Ba3Ir on a ZrO2 substrate, with 4.5 O/nm² at the interface
functional: ML-r²SCAN
remark: a learned potential made the glass; this method failed a lab check
effective work function (EWF): 3.4 eV

Y2Sr2O7 (P-1), 300 K
functional: ML-r2SCAN+U
κ_L (isotopically pure): 3 W/(m·K)

TiBe2AlC2 (P63/mmc), pair of Be_Ti and Ti_Be antisite defects, charge: 0
functional: ML-r²SCAN
formation energy of a close antisite pair: 3.1 eV

melt-quenched amorphous 55B2O3·24La2O3·18Ta2O5·3P2O5
functional: ML-r2SCAN with HSE06's shift
remark: a learned potential made the glass; this method failed a lab check
estimated Tauc bandgap E_g: 5.4 eV

Sr3PN (Imma)
functional: ML-HSE
electronic part of the relative permittivity (ε_el): 6.6

ZrCu16Ge12Mo3 (Cm)
functional: ML-r2SCAN, from the Fermi surface
mean intraband plasma frequency: 2.7 eV

Ba8Rh2Pt (C2/m), Rh(i) migration, path: the easiest
functional: ML-r2SCAN on a learned potential's paths
activation energy for migration: 0.6 eV

GaAs0.5625P0.4375/AlAs on AlAs(001)
functional: ML-HSE06 + spin-orbit coupling
remark: this method failed a lab check
conduction band offset (AlAs relative to GaAs0.5625P0.4375): -0.1 eV

Li2(OH)F (Pnma), F self-interstitial
functional: ML-HSE
remark: further charges may be stable
ε(+1/0) − E_v: 0.9 eV

K5Se (P-62m)
functional: ML-r²SCAN
plasma frequency: 2.7 eV

Tm on ZnO(0001)
functional: ML-r²SCAN
interfacial energy σ: -7.1 J/m²

half-Heusler ZrPtSn, (110)-oriented surface
functional: ML-r²SCAN
surface formation energy: 1.9 J/m²